{"formula": "tetragonal Ga₂AsP (100) [zincblende (110)] on a hexagonal BeO (10-10) substrate", "xc": "ML-r²SCAN+rVV10", "remark": "this method failed a lab check", "work of separation per unit area [J/m2]": 0.49}